# Predictions of a model fitted to DFT for real and hypothetical materials

We ran ML-r²SCAN on CaAuAs2 in Cmcm, orthorhombic and found that its ħω_p is 5.36 eV.